Compound & Space group & Functional & Volume [Å³ per atom] \\
\hline
C$_{18}$H$_8$F$_2$Fe$_2$ & P2$_1$/c & ML-r2SCAN+rVV10 & 9.56 \\
Ba$_4$GeSb$_4$ & P4$_2$/nmc & ML-r2SCAN+rVV10 & 39.4 \\
PdTaWRh & F-43m & ML-DFT-r2SCAN & 15.3 \\
Ag4O & Cmcm & ML-DFT-r2SCAN & 15.4 \\